Estimates, from a fitted model

compound | ML-estimated highest optical phonon frequency [cm⁻¹]
Mo₃P₂O₉ | 1100
NaSi₂Ag | 520
Rb0.9Tl0.1O2 | 1000
C2/c CsAlF₄·2H₂O | 2600
Rb₆Cu₁₀Ge₂Pt₃C₆ | 1200
IGa₃ | 230
Pnma KTmSiO₄ | 970
NdICl₆ | 350